{"formula": "Pt5Ge2", "sg": "P63cm", "case": "(10-10) surface", "xc": "ML-r²SCAN", "work function [eV]": 5.15}
{"formula": "glassy zirconium hafnium oxynitride (Zr0.72Hf0.28O1.455N0.364)", "xc": "ML-r²SCAN with HSE06's shift", "remark": "a learned potential made the glass; this method failed a lab check", "estimated Tauc gap [eV]": 3.67}
{"formula": "hexagonal Si3S4", "sg": "P6222", "xc": "ML-r²SCAN+rVV10", "shear modulus [GPa]": 12.9}
{"formula": "triclinic C10H14Sc2NiCl4Ge2O4", "sg": "P-1", "case": "hydrogen vacancy", "xc": "ML-DD-RSH-CAM", "remark": "further charges may be stable", "transition level above valence band (+1/0) [eV]": 2.20}
{"formula": "Mg6Au2Al", "sg": "P-4b2", "xc": "ML-r²SCAN", "shear modulus [GPa]": 25.6}
{"formula": "P-3m1 SrMg2As2(10-11) on P-4m2 CdZnTe2(112) [zincblende (110)]", "xc": "ML-r²SCAN+rVV10 with HSE06 band edges", "valence offset (film less substrate) [eV]": 0.19}
{"formula": "monoclinic C3H5N2O4PZn", "sg": "P21/c", "xc": "ML-HSE", "estimated band gap [eV]": 6.12}
{"formula": "AgNbO3/LaGa0.5In0.5O3 interface, strained to KNbO3 (001)", "xc": "an ML model of a dielectric-dependent hybrid + spin-orbit coupling", "remark": "this method failed a lab check", "hole barrier from the first layer into the second [eV]": 0.87}
{"formula": "Ag(001) deposited on Ga2O3(100) (β-gallia structure)", "xc": "ML-r²SCAN+rVV10 with HSE06 band edges", "electron barrier [eV]": 0.35}
{"formula": "hexagonal TaSb2Te8Mo4Ru2", "sg": "P6222", "case": "tin incorporated on the antimony sublattice, under the most favorable growth conditions for the defect", "xc": "ML-r²SCAN with HSE06 band edges", "remark": "further charges may be stable", "formation energy with Fermi level in mid gap [eV]": 0.42}
{"formula": "glassy Ge–Te–Se (46 at.% Ge, 27 at.% Te and 27 at.% Se)", "xc": "ML-r²SCAN+rVV10", "remark": "a learned potential made the glass", "Young's modulus [GPa]": 27.2}
{"formula": "Mn2Ti2O7", "sg": "C2/m", "xc": "ML-r²SCAN+U", "electron effective mass [electron masses]": 1.84}
{"formula": "tetragonal SrGa2Te4", "sg": "I-4", "xc": "ML-r²SCAN", "mean lattice thermal conductivity with one isotope of each element at 300 K by the Boltzmann equation in r2SCAN [W/(m K)]": 0.69}
{"formula": "triclinic Co4Ag2Ga3", "sg": "P-1", "xc": "ML-r²SCAN", "plasma frequency [eV]": 4.51}
{"formula": "YGa/BeTe(001)", "xc": "ML-r²SCAN", "interface energy [J/m²]": -0.63}
{"formula": "VPt3/diamond(111)", "xc": "ML-r²SCAN with HSE06 band edges", "remark": "this method failed a lab check", "electron barrier [eV]": 4.17}